crystal, space group, case, method, result
YVGe, P4/nmm, -, ML-LDA, density 6.40 g cm⁻³
Fe4SiO4(110) surface, #86, -, ML-r2SCAN, predicted band gap at the surface 0.65 eV
Ga3Zn2Tb2, #63, -, ML-r2SCAN, total DOS at the Fermi energy 0.257 per eV per atom
Ti3NiS6, #148, "neutral Ni vacancy (V(Ni)), Ni-rich", ML-r2SCAN, energy of formation with atoms fixed at their unrelaxed positions 0.60 eV
C6H3Cl2OTl, #14, -, ML-r2SCAN+rVV10, predicted dE_g^dir/d ln V 0.94 eV
ZrNi2As3, #11, -, ML-r2SCAN+rVV10, ε2 at 633 nm 20.0
ZnCuRhMg, #216, -, ML-r2SCAN, "abs. cross section per particle volume (small sphere in water, 700–1350 nm) 4.93 μm²/μm³"
AlFeBi2Te2O4, P-1, -, ML-r2SCAN+rVV10 shifted to the HSE06 gap, 589 nm birefringence 1.06